Output of a DFT surrogate for real and hypothetical materials (not simulated directly):

When the Al0.75Ga0.25As0.5625Sb0.4375/Al0.6875Ga0.3125As0.25Sb0.75 interface, strained to InP (001) is calculated with ML-HSE06+SOC (remark: this method failed a lab check), the valence band offset (first layer relative to the second layer) is -0.4 eV.

We ran ML-HSE06+SOC on the GaAs1−xSbx (x = 0.125)/Si1−xGex (x = 0.53125) interface, strained to Si (001) (remark: this method failed a lab check) and found that its valence band offset (first layer relative to the second layer) is 0.2 eV.

When the CdxMg1−xSe (x = 0.1875)/InxGa1−xP (x = 0.75) interface, strained to GaAs (001) is calculated with ML-HSE06+SOC (remark: this method failed a lab check), the valence band offset (first layer relative to the second layer) is -1.0 eV.

We ran ML-HSE06+SOC on In0.3125Ga0.6875P/GaP on GaAs(001) (remark: this method failed a lab check) and found that its valence band offset (first layer relative to the second layer) is -0.1 eV.

We ran ML-HSE06+SOC on the InxGa1−xAs (x = 0.5625)/In0.5Al0.1875Ga0.3125As0.8125Sb0.1875 interface, strained to InAs0.8125Sb0.1875 (001) (remark: this method failed a lab check) and found that its valence band offset (first layer relative to the second layer) is 0.0 eV.

We ran ML-HSE06+SOC on Al0.5Ga0.5N/In0.125Al0.875N on GaN(0001) (remark: this method failed a lab check) and found that its valence band offset (first layer relative to the second layer) is 0.1 eV.

When the GaAs1−xSbx (x = 0.4375)/In0.5625Al0.4375As0.625P0.375 interface, strained to GaSb (001) is calculated with ML-HSE06+SOC (remark: this method failed a lab check), the valence band offset (first layer relative to the second layer) is 0.6 eV.

We ran ML-HSE06+SOC on the MgS1−xSex (x = 0.375)/In0.375Al0.375Ga0.25As0.5Sb0.5 interface, strained to InP (001) (remark: this method failed a lab check) and found that its valence band offset (first layer relative to the second layer) is -2.3 eV.

We ran ML-HSE06+SOC on the ZnTe/In0.3125Al0.375Ga0.3125As0.5Sb0.5 interface, strained to ZnTe (001) (remark: this method failed a lab check) and found that its valence band offset (first layer relative to the second layer) is -0.3 eV.

We ran ML-HSE06+SOC on the AlAs1−xSbx (x = 0.25)/Al0.5625Ga0.4375As0.3125P0.6875 interface, strained to GaAs (001) (remark: this method failed a lab check) and found that its valence band offset (first layer relative to the second layer) is 0.5 eV.

When the GaAs1−xPx (x = 0.625)/ZnSe interface, strained to Si0.75Ge0.25 (110) is calculated with ML-HSE06+SOC (remark: this method failed a lab check), the valence band offset (first layer relative to the second layer) is 0.6 eV.

When the AlAs1−xSbx (x = 0.25)/In0.4375Al0.5Ga0.0625As0.6875P0.3125 interface, strained to GaAs (001) is calculated with ML-HSE06+SOC (remark: this method failed a lab check), the valence band offset (first layer relative to the second layer) is 0.2 eV.

When the InxGa1−xP (x = 0.5)/In0.5625Ga0.4375As0.125P0.875 interface, strained to In0.4375Al0.5625As0.375P0.625 (001) is calculated with ML-HSE06+SOC (remark: this method failed a lab check), the valence band offset (first layer relative to the second layer) is -0.1 eV.

When the GaAs1−xSbx (x = 0.9375)/AlxGa1−xSb (x = 0.625) interface, strained to GaAs (001) is calculated with ML-HSE06+SOC (remark: this method failed a lab check), the valence band offset (first layer relative to the second layer) is 0.2 eV.

We ran ML-HSE06+SOC on In0.0625Al0.9375As/In0.1875Ga0.8125As on InP(001) (remark: this method failed a lab check) and found that its valence band offset (first layer relative to the second layer) is -0.5 eV.

We ran ML-HSE06+SOC on the ZnxCd1−xSe (x = 0.5)/In0.5Al0.5As0.5P0.5 interface, strained to InP (001) (remark: this method failed a lab check) and found that its valence band offset (first layer relative to the second layer) is -0.5 eV.

We ran ML-HSE06+SOC on the AlxGa1−xAs (x = 0.9375)/Al0.375Ga0.625As0.0625Sb0.9375 interface, strained to AlP (001) (remark: this method failed a lab check) and found that its valence band offset (first layer relative to the second layer) is -1.5 eV.

We ran ML-HSE06+SOC on the InAs1−xPx (x = 0.375)/In0.6875Al0.125Ga0.1875As0.3125P0.6875 interface, strained to In0.25Al0.75As (001) (remark: this method failed a lab check) and found that its valence band offset (first layer relative to the second layer) is 0.4 eV.

We ran ML-HSE06+SOC on In0.6875Ga0.3125As/Cd0.25Mg0.75S0.4375Se0.5625 on InP(001) (remark: this method failed a lab check) and found that its valence band offset (first layer relative to the second layer) is 1.7 eV.

We ran ML-HSE06+SOC on Hg0.1875Cd0.8125S0.875Se0.125/Hg0.0625Mg0.9375S0.8125Te0.1875 on InP(110) (remark: this method failed a lab check) and found that its valence band offset (first layer relative to the second layer) is 0.0 eV.

When the AlxGa1−xAs (x = 0.8125)/In0.0625Al0.9375As0.25P0.75 interface, strained to AlP0.3125Sb0.6875 (110) is calculated with ML-HSE06+SOC (remark: this method failed a lab check), the valence band offset (first layer relative to the second layer) is 0.2 eV.

We ran ML-HSE06+SOC on the InxAl1−xP (x = 0.875)/InxAl1−xAs (x = 0.5) interface, strained to GaAs (110) (remark: this method failed a lab check) and found that its valence band offset (first layer relative to the second layer) is -0.3 eV.

We ran ML-HSE06+SOC on In0.125Al0.0625Ga0.8125As0.75Sb0.25/In0.5Al0.5As0.5P0.5 on GaAs(001) (remark: this method failed a lab check) and found that its valence band offset (first layer relative to the second layer) is 0.8 eV.

When the InxGa1−xAs (x = 0.5)/In0.25Al0.75As0.5625Sb0.4375 interface, strained to InP (001) is calculated with ML-HSE06+SOC (remark: this method failed a lab check), the valence band offset (first layer relative to the second layer) is -0.1 eV.